Surrogate-model predictions

estimated r2SCAN+rVV10 gives MoP(0001) [P-6m2] grown on Mo₃B₂(110) [P4/mbm] a work of separation of 6 J/m².
estimated r2SCAN+rVV10 predicts that TiAl(101)/HfSi₂(101) (C49 type) (remark: this method has passed no lab check, and failed one on pairs that react) has a work of separation of 3.08 J/m².
estimated r2SCAN+rVV10 predicts that P63/m Nb3S4(10-10) on I4/mcm SrS2(112) (remark: this method failed a lab check: work of separation) has a work of separation of 1.32 J/m².
estimated r2SCAN+rVV10 gives Pd₂B(101) [Pnnm] grown on BaMoO₄(101) [I4₁/a] (remark: this method failed a lab check: work of separation) a work of separation of 0.62 J/m².
estimated r2SCAN+rVV10 gives TbMg(100) [Pm-3m] grown on Ti₂N(210) [P4₂/mnm] a work of separation of 2.84 J/m².
estimated r2SCAN+rVV10 gives I4/mmm Pt2Si(100) on Pm-3m PbTiO3(100) (remark: this method failed a lab check: work of separation) a work of separation of 1.22 J/m².
estimated r2SCAN+rVV10 gives Ho(10-10) [P6₃/mmc] grown on Pt₂Ge(10-10) [P-62m] a work of separation of 4.16 J/m².
estimated r2SCAN+rVV10 predicts that Sr₃SnO(100) [Pm-3m] grown on MoO₂(001) [P4₂/mnm] has a work of separation of 2.49 J/m².
estimated r2SCAN+rVV10 predicts that PtSe₂(0001) [P-3m1] grown on Nb₅B₆(010) [Cmmm] has a work of separation of 2.37 J/m².
estimated r2SCAN+rVV10 predicts that ScSb(100) [Fm-3m] grown on ZnSe(110) [F-43m] (remark: this method failed a lab check: work of separation) has a work of separation of 0.3 J/m².
estimated r2SCAN+rVV10 predicts that TiAlN₂(001) [P4/mmm] [rock salt (100)] grown on Ge₂As₂Te₅(0001) [P-3m1] (remark: this method failed a lab check: work of separation) has a work of separation of 1.13 J/m².
estimated r2SCAN+rVV10 predicts that Mo(110) [Im-3m] grown on PtCoO₂(0001) [R-3m] has a work of separation of 6.86 J/m².
estimated r2SCAN+rVV10 gives BaNb₇O₉(001) [P4/mmm] grown on LaCuOSe(100) [P4/nmm] (remark: this method failed a lab check: work of separation) a work of separation of 1.38 J/m².
estimated r2SCAN+rVV10 gives MgCu₂(111) [Fd-3m] grown on YPt₃(111) [Pm-3m] a work of separation of 3.34 J/m².
estimated r2SCAN+rVV10 gives ZnTe(110) [F-43m] grown on BeSe(110) [F-43m] a work of separation of 0.17 J/m².
estimated r2SCAN+rVV10 predicts that ZrSi₂(010) [Cmcm] grown on Cs₂SnCl₆(100) [Fm-3m] (remark: this method failed a lab check: work of separation) has a work of separation of 0.43 J/m².
estimated r2SCAN+rVV10 predicts that Cu(111) [Fm-3m] grown on Mo₃Ga(111) [Pm-3n] has a work of separation of 3.5 J/m².
estimated r2SCAN+rVV10 gives Co(0001) on NbC(001) (rock salt structure) (remark: this method has passed no lab check, and failed one on pairs that react) a work of separation of 3.11 J/m².
estimated r2SCAN+rVV10 predicts that Sn(100)/CaO(110) (rock salt type) (remark: this method failed a lab check: a work of adhesion's change between two substrates) has a work of separation of 1.13 J/m².
estimated r2SCAN+rVV10 gives Mg₂SiO₄(010) [Pnma] grown on ZnO(10-10) [P6₃mc] a work of separation of 1.65 J/m².
estimated r2SCAN+rVV10 gives V₃Sb(110) [Pm-3n] grown on SrSnO₃(001) [Pnma] (remark: this method failed a lab check: work of separation) a work of separation of 3.87 J/m².
estimated r2SCAN+rVV10 predicts that P-3m1 Pr2O2S(0001) on I4/mcm TlInTe2(110) has a work of separation of 0.5 J/m².
estimated r2SCAN+rVV10 gives Mg(0001)/ZnF₂(110) (rutile type) (remark: this method failed a lab check: a work of adhesion's change between two substrates) a work of separation of 1.19 J/m².
estimated r2SCAN+rVV10 gives Pnma PdSi(011) on P-421m AgYTe2(101) (remark: this method failed a lab check: work of separation) a work of separation of 1.05 J/m².